These calculated values have been blurred a little, so none is exact

bulk 2H-MoS2, P on S's site next to Re on Mo's site / approximate HSE06 (remark: the donor level of Re_Mo is probably too deep) / binding energy (Fermi level at the valence band's top): 0.93 eV
rhombohedral LaAlO3, nearest-neighbor pair of a V_La vacancy and silicon in place of one aluminum atom / approximate HSE06 (remark: the host may rearrange around Si_Al–v_La(+2); a lower state of Si_Al–v_La(+2) may be missing) / binding energy of the pair in charge state +2: 0.26 eV
silicon, interstitial F next to interstitial F / approximate HSE06 / binding energy of the pair in charge state 0: 1.87 eV
ZnS in F-43m, Ca interstitial in charge state +2, zinc-blende / approximate HSE06 / rate-limiting migration barrier (in all three dimensions): 0.01 eV